# Learned estimates of DFT results for possibly hypothetical materials (not first-principles results)

HoScSi (I4/m) by ML-r2SCAN -> unscreened plasma energy of free electrons 2.19 eV
Ti2Ir5Si (Pbam) by ML-r2SCAN -> unscreened plasma energy of free electrons 2.61 eV
LaPdP (P-6m2) by ML-r2SCAN -> unscreened plasma energy of free electrons 2.03 eV
Mn5V5Ag2Ge4 (P-4m2) by ML-r2SCAN -> unscreened plasma energy of free electrons 2.65 eV
Al6La2Ru2V3 (P-43m, cubic) by ML-r2SCAN -> unscreened plasma energy of free electrons 1.93 eV
Co3Cu2Mg2P (Pbam, orthorhombic) by ML-r2SCAN -> unscreened plasma energy of free electrons 2.66 eV
Co2SiTi (P4/mmm, tetragonal) by ML-r2SCAN -> unscreened plasma energy of free electrons 3.50 eV
C4FeYb2 (Ibam, orthorhombic) by ML-r2SCAN -> unscreened plasma energy of free electrons 1.19 eV
O6Ra5Sc (C2/m, monoclinic) by ML-r2SCAN -> unscreened plasma energy of free electrons 2.10 eV
GePt2Sr (Pnma, orthorhombic) by ML-r2SCAN -> unscreened plasma energy of free electrons 3.36 eV
GeIn2Nb4P (P3m1, trigonal) by ML-r2SCAN -> unscreened plasma energy of free electrons 2.90 eV
CaNi4Pt2Sn2Sr (Cm, monoclinic) by ML-r2SCAN -> unscreened plasma energy of free electrons 3.63 eV
GeSSc2 (R-3m, rhombohedral) by ML-r2SCAN -> unscreened plasma energy of free electrons 2.93 eV
LaY3Mg2Al8Zn6 (Cmc21) by ML-r2SCAN -> unscreened plasma energy of free electrons 2.75 eV
AgIr3Sn4Y2 (P-4m2, tetragonal) by ML-r2SCAN -> unscreened plasma energy of free electrons 4.00 eV
Mg3Ti4 (P63/m, hexagonal) by ML-r2SCAN -> unscreened plasma energy of free electrons 1.84 eV